Machine-learning estimates, not calculations

Fddd TiSi2(010) on Pm-3m HoRh(111)
functional: ML-estimated r²SCAN+rVV10
work per unit area to separate the interface into two free surfaces: 3.98 J/m²

TiO(20-1) (C2/m)/YAg(110) (Pm-3m) interface
functional: ML-estimated r²SCAN+rVV10
work per unit area to separate the interface into two free surfaces: 1.86 J/m²

K3Sb(0001) (P6_3/mmc)/SrBiO3(011) (P2_1/c) interface
functional: ML-estimated r²SCAN+rVV10
work per unit area to separate the interface into two free surfaces: 1.05 J/m²

Ru(0001) (P6_3/mmc)/Co2MnAl(111) (Fm-3m) interface
functional: ML-estimated r²SCAN+rVV10
work per unit area to separate the interface into two free surfaces: 4.98 J/m²

Zr3Al3C5(0001) (P6_3/mmc)/ScAl3(111) (Pm-3m) interface
functional: ML-estimated r²SCAN+rVV10
work per unit area to separate the interface into two free surfaces: 2.65 J/m²

Pm-3m TmTl(111) on Fm-3m Fe3Al(111)
functional: ML-estimated r²SCAN+rVV10
work per unit area to separate the interface into two free surfaces: 2.89 J/m²

Co2MnGa(100) (Fm-3m)/Ag(100) (Fm-3m) interface
functional: ML-estimated r²SCAN+rVV10
work per unit area to separate the interface into two free surfaces: 3.24 J/m²

VN(100) (Fm-3m)/Nb3Au(100) (Pm-3n) interface
functional: ML-estimated r²SCAN+rVV10
work per unit area to separate the interface into two free surfaces: 2.75 J/m²

BaSiO3(001) (P2_12_12_1)/AgScSe2(10-12) (P-3m1) interface
functional: ML-estimated r²SCAN+rVV10
work per unit area to separate the interface into two free surfaces: 0.92 J/m²

Nd2O2Te(103) (I4/mmm)/Sr2Ta2O7(010) (Cmcm) interface
functional: ML-estimated r²SCAN+rVV10
work per unit area to separate the interface into two free surfaces: 0.88 J/m²

CrB(010) (Cmcm)/K2Te(111) (Fm-3m) interface
functional: ML-estimated r²SCAN+rVV10
remark: this method failed a lab check: work of separation
work per unit area to separate the interface into two free surfaces: 0.47 J/m²

Zr(10-11) (P6_3/mmc)/Na(100) (Im-3m) interface
functional: ML-estimated r²SCAN+rVV10
work per unit area to separate the interface into two free surfaces: 1.11 J/m²

P63/mmc WB2(0001) on Cmcm Zr3AlN(001)
functional: ML-estimated r²SCAN+rVV10
work per unit area to separate the interface into two free surfaces: 4.07 J/m²

Cr(100) (Im-3m)/Sr2Ta2O7(010) (Cmcm) interface
functional: ML-estimated r²SCAN+rVV10
remark: this method failed a lab check: work of separation
work per unit area to separate the interface into two free surfaces: 1.25 J/m²

Ca3SnO(110) (Pm-3m)/LaCuOSe(102) (P4/nmm) interface
functional: ML-estimated r²SCAN+rVV10
work per unit area to separate the interface into two free surfaces: 1.13 J/m²

SnO2(100) (P4_2/mnm)/Si3N4(11-20) (P6_3/m) interface
functional: ML-estimated r²SCAN+rVV10
work per unit area to separate the interface into two free surfaces: 2.15 J/m²

P4/mmm TiAl(001) on C2/c BiVO4(010)
functional: ML-estimated r²SCAN+rVV10
remark: this method failed a lab check: work of separation
work per unit area to separate the interface into two free surfaces: 3.43 J/m²

CrB4(001) (Pnnm)/SiO2(10-10) (P3_221) interface
functional: ML-estimated r²SCAN+rVV10
remark: this method failed a lab check: work of separation
work per unit area to separate the interface into two free surfaces: 2.98 J/m²

Ba3TiS5(001) (I4/mcm)/Sr2In2O5(100) (Ima2) interface
functional: ML-estimated r²SCAN+rVV10
work per unit area to separate the interface into two free surfaces: 1.96 J/m²

I4/mcm CuAl2(110) on Fddd TiSi2(010)
functional: ML-estimated r²SCAN+rVV10
work per unit area to separate the interface into two free surfaces: 2.65 J/m²

PtCoO2(01-12) (R-3m)/ScB2(0001) (P6/mmm) interface
functional: ML-estimated r²SCAN+rVV10
work per unit area to separate the interface into two free surfaces: 4.44 J/m²

BaHBr(001) (P4/nmm)/BiCuS2(001) (Pnma) interface
functional: ML-estimated r²SCAN+rVV10
work per unit area to separate the interface into two free surfaces: 0.29 J/m²

Pm-3m SmRh(111) on P63/mcm Y5Ge3(0001)
functional: ML-estimated r²SCAN+rVV10
work per unit area to separate the interface into two free surfaces: 3.1 J/m²

Zr2InN(0001) (P6_3/mmc)/Rh(111) (Fm-3m) interface
functional: ML-estimated r²SCAN+rVV10
work per unit area to separate the interface into two free surfaces: 5.93 J/m²

Cmcm YGe(010) on P4/mmm PdHg(110)
functional: ML-estimated r²SCAN+rVV10
work per unit area to separate the interface into two free surfaces: 2.34 J/m²

Ir(110) (Fm-3m)/PdTe2(0001) (P-3m1) interface
functional: ML-estimated r²SCAN+rVV10
work per unit area to separate the interface into two free surfaces: 2.64 J/m²

NbB2(11-20) (P6/mmm)/Pd5B2(100) (C2/c) interface
functional: ML-estimated r²SCAN+rVV10
work per unit area to separate the interface into two free surfaces: 3.32 J/m²

Imma BaAg2(011) on Pnma Pt2Ge3(100)
functional: ML-estimated r²SCAN+rVV10
work per unit area to separate the interface into two free surfaces: 1.72 J/m²

YGa2(11-20) (P6/mmm)/HoTe(100) (Fm-3m) interface
functional: ML-estimated r²SCAN+rVV10
work per unit area to separate the interface into two free surfaces: 1.39 J/m²

Rh(001) on top of HfSi(210) (FeB structure)
functional: ML-estimated r²SCAN+rVV10
remark: this method has passed no lab check, and failed one on pairs that react
reversible work per unit area to separate the interface into two free surfaces: 5.29 J/m²

Zr(0001) on MgCO3(10−14) (calcite structure)
functional: ML-estimated r²SCAN+rVV10
remark: this method failed a lab check: a work of adhesion's change between two substrates
reversible work per unit area to separate the interface into two free surfaces: 0.91 J/m²

Cs2PtCl6(111) (Fm-3m)/HfS2(0001) (P-3m1) interface
functional: ML-estimated r²SCAN+rVV10
work per unit area to separate the interface into two free surfaces: 0.21 J/m²